Predictions of a model fitted to DFT for real and hypothetical materials

Task: estimate the ML-r2SCAN+rVV10 result for amorphous arsenic-selenium (16 at.% As and 84 at.% Se) (remark: a learned potential made the glass).
Answer: Young's modulus of elasticity 12.4 GPa

Task: estimate the ML-r2SCAN result for Y9Sc3Si9C in Cm.
Answer: enthalpy of formation -0.81 eV/atom

Task: estimate the ML-r2SCAN result for PdSi3 (11-20) in No. 157.
Answer: work function φ 4.76 eV

Task: estimate the ML-r2SCAN+rVV10 result for amorphous Te87Al13 oxide (remark: a learned potential made the glass).
Answer: Young's modulus of elasticity 47.3 GPa

Q: What does ML-r2SCAN give for Ba16Te15Se16O32 (100) in No. 115 (from the bulk band edges)?
A: The ionization potential (IP) is 4.48 eV.

Task: estimate the ML-r2SCAN result for TeGa2As2 in No. 194 (remark: without LO-TO splitting).
Answer: highest-frequency Γ mode without LO–TO splitting 265 cm⁻¹

Task: estimate the ML-r2SCAN result for the (100) surface of WF2 in Cmce.
Answer: surface energy per unit area 0.20 J m-2

Q: What does ML-r2SCAN give for a neutral P vacancy defect in LaNi4P3 in No. 123 (P-rich)?
A: The formation enthalpy is 2.10 eV.

Task: estimate the ML-r2SCAN result for an isolated Sr solute atom in Ir in No. 225.
Answer: solution energy relative to the elemental solute 3.53 eV

Q: What does an ML model of the study of adsorption in HSE06 (starting from r2SCAN's structures) give for Bi5Ti2O12 (401) in No. 12?
A: The ΔE_ads(OH) at the HSE06 level is 1.26 eV.

Task: estimate the ML-r2SCAN+D3 result for amorphous gallium-germanium-antimony-selenium (11 at.% Ga, 12 at.% Ge, 16 at.% Sb and 61 at.% Se) (remark: a learned potential made the glass).
Answer: predicted gap without tail states 1.72 eV

Q: What does ML-r2SCAN+rVV10 give for Pb(100) covered by NdS(100), fit 2 (remark: this method failed a lab check)?
A: The ideal work of separation is 1.01 J m-2.

Task: estimate the ML-r2SCAN+rVV10 result for KMnPO4 (02-3) in No. 2 (from the bulk band edges).
Answer: ionization potential (IP) 5.21 eV

Q: What does ML-r2SCAN give for Ni2B on a Ge(110) substrate?
A: The interfacial energy γ is 0.95 J m-2.

Task: estimate the ML-r2SCAN+rVV10 result for a neutral Sn vacancy defect in Sn3As2Se6 in No. 147 (Sn-rich).
Answer: formation enthalpy 0.19 eV

Q: What does ML-r2SCAN give for crystalline TaPd on amorphous Al2O3 with 2 O/nm² between them (remark: a learned potential made the glass; this method failed a lab check)?
A: The EWF is 4.35 eV.

Q: What does ML-r2SCAN give for K2SnS6O21 in P-3?
A: The average electron effective mass is 3.1 m₀.

Q: What does ML-r2SCAN, quasi-harmonic to first order give for HoPt in No. 221?
A: The r2SCAN-calculated average linear thermal expansivity at room temperature is 12.9 ppm/°C.

Q: What does ML-r2SCAN give for Mg2In2GeB in No. 189?
A: The enthalpy of formation is 0.08 eV/atom.

Q: What does ML-r2SCAN give for a-SiO2/(Dy,In)Ox/a-HfO2 (Dy:In = 75:25 in the interlayer) (remark: a learned potential made the glass; this method failed a lab check; the HfO2 is largely crystalline)?
A: The threshold voltage shift ΔVth is -0.316 V.

Q: What does ML-r2SCAN+rVV10 with HSE06 band edges give for Im-3m V(110) on Fm-3m SnF3(110) (remark: this method failed a lab check)?
A: The Schottky barrier to the conduction band is 1.26 eV.

Q: What does ML-r2SCAN give for a-La31.2Si4.4Sr4.4O60 (remark: a learned potential made the glass)?
A: The per-atom formation energy is -3.39 eV/atom.

Task: estimate the ML-RPBE result for HfSn4Ta3S8 (0001) in No. 194.
Answer: adsorption energy of HCOO calculated with the RPBE functional -0.62 eV

Task: estimate the ML-r2SCAN result for CaAg6Al6 (001) in No. 71.
Answer: work function φ 4.13 eV